Estimated by a model fitted to DFT

cubic MgAg (110) on hexagonal Pd2Ge (10-10) was studied in ML-r2SCAN+rVV10, where its ideal work of separation equals 2.4 J m-2.
B2 HoMg (100) on β-Mo2N (001) was studied in ML-r2SCAN+rVV10, where its ideal work of separation equals 3.1 J m-2.
P63/mmc Ti(10-10) on I41/amd YPO4(100) was studied in ML-r2SCAN+rVV10 (remark: this method failed a lab check: work of separation), where its ideal work of separation equals 1.6 J m-2.
Within ML-r2SCAN+rVV10, cubic TaIr3 (111) on α-GaGeTe (0001) (remark: this method failed a lab check: work of separation) is found to have an ideal work of separation of 1.1 J m-2.
rutile RuO2 (110) on bcc V (100) was studied in ML-r2SCAN+rVV10, where its ideal work of separation equals 6.1 J m-2.
hexagonal CrSi2 (10-10) on cubic CsH (110) was studied in ML-r2SCAN+rVV10, where its ideal work of separation equals 1.5 J m-2.
cubic RbCaF3 (110) on monoclinic BaBiO3 (10-1) was studied in ML-r2SCAN+rVV10, where its ideal work of separation equals 1.3 J m-2.
Within ML-r2SCAN+rVV10, β′-TaRu (101) on monoclinic ZnSiO3 (110) (remark: this method failed a lab check: work of separation) is found to have an ideal work of separation of 2.2 J m-2.
Within ML-r2SCAN+rVV10, rutile RuO2 (101) on cubic GaN (110) (remark: this method failed a lab check: work of separation) is found to have an ideal work of separation of 2.2 J m-2.
Within ML-r2SCAN+rVV10, cubic ZrN (100) on cubic MgTe2 (100) (remark: this method failed a lab check: work of separation) is found to have an ideal work of separation of 0.9 J m-2.
Within ML-r2SCAN+rVV10, γ′-Cu3Al (021) on cubic NdSe (100) is found to have an ideal work of separation of 1.8 J m-2.
Within ML-r2SCAN+rVV10, trigonal Ti2O (01-11) on cubic CdF2 (110) (remark: this method failed a lab check: work of separation) is found to have an ideal work of separation of 2.3 J m-2.
L12 VIr3 (111) on hexagonal Ru (10-11) was studied in ML-r2SCAN+rVV10, where its ideal work of separation equals 6 J m-2.
Within ML-r2SCAN+rVV10, Fm-3m CoSi2(110) on I4/mcm Fe2B(211) is found to have an ideal work of separation of 4.1 J m-2.
Within ML-r2SCAN+rVV10, AuCu3-type TmIn3 (111) on rhombohedral Ca2Pt3O8 (0001) (remark: this method failed a lab check: work of separation) is found to have an ideal work of separation of 2.3 J m-2.
tetragonal Sr2Nb5O9 (001) on orthorhombic LaAsTe (101) was studied in ML-r2SCAN+rVV10 (remark: this method failed a lab check: work of separation), where its ideal work of separation equals 1.2 J m-2.
Fm-3m ScN(100) on F-43m GaAs(110) was studied in ML-r2SCAN+rVV10, where its ideal work of separation equals 0.5 J m-2.
Within ML-r2SCAN+rVV10, tetragonal RbN3 (100) on monoclinic AlNbO4 (001) is found to have an ideal work of separation of 0.6 J m-2.
half-Heusler ZrCoBi (110) on cubic La2Hf2O7 (110) was studied in ML-r2SCAN+rVV10, where its ideal work of separation equals 0.9 J m-2.
Im-3m V(110) on R-3 Pd20Te7(01-12) was studied in ML-r2SCAN+rVV10, where its ideal work of separation equals 3.9 J m-2.
Within ML-r2SCAN+rVV10, Pnma Ni3B(011) on Pa-3 MgTe2(100) (remark: this method failed a lab check: work of separation) is found to have an ideal work of separation of 1.9 J m-2.
rhombohedral AlF3 (01-12) on rhombohedral KNdTe2 (10-14) was studied in ML-r2SCAN+rVV10, where its ideal work of separation equals 0.7 J m-2.
Within ML-r2SCAN+rVV10, hexagonal Pd2Ge (10-10) on tetragonal Zr2Si (101) is found to have an ideal work of separation of 3.5 J m-2.
Pm-3m YAg(100) on Fm-3m DyH2(110) was studied in ML-r2SCAN+rVV10, where its ideal work of separation equals 1.7 J m-2.